compound & space group & method & electron effective mass for density of states calculations [m₀] \\
\hline
Sr3MnO4 & Pca21 & ML-r2SCAN & 0.44 \\
Mo$_6$Cu$_4$Ca$_3$P$_6$O$_{35}$ & C2/c & ML-r2SCAN+U & 9.9 \\
MgFe$_2$As$_2$O$_{10}$H$_2$ & P2$_1$/c & ML-r2SCAN+U & 17.4 \\
Ni(BF4)2 & C2/m & ML-r2SCAN+rVV10 & 33 \\
ordered K$_{0.875}$Rb$_{0.125}$AlH$_4$ & P$\bar{1}$ & ML-r2SCAN & 1.60 \\
As$_2$S$_3$ (arsenious sulfide) & Pnma & ML-r2SCAN+rVV10 & 1.33 \\
TiHf$_2$S$_6$ & C2/m & ML-r2SCAN+rVV10 & 1.82 \\
Sc$_2$SrS$_4$ & Fd$\bar{3}$m & ML-r2SCAN & 1.51 \\
C$_{12}$H$_9$SiO$_4$Se$_2$ & P$\bar{1}$ & ML-r2SCAN+rVV10 & 4.5 \\
Ag(NO3)2 & P21/c & ML-r2SCAN+rVV10 & 5.6 \\
Cr$_3$Mn$_4$O$_{10}$ & I4/mmm & ML-r2SCAN+U & 3.3 \\
Sr2LaCu2GaO7 & P1 & ML-r2SCAN & 2.22 \\
TlRb$_2$P & Imm2 & ML-r2SCAN+rVV10 & 1.19 \\
PdSeS & P2$_1$/c & ML-r2SCAN+rVV10 & 1.44 \\
HfYAgS$_4$ & Imma & ML-r2SCAN & 0.42 \\
C$_{10}$H$_{14}$NiO$_{12}$ & C2/c & ML-r2SCAN+U+rVV10 & 4.8 \\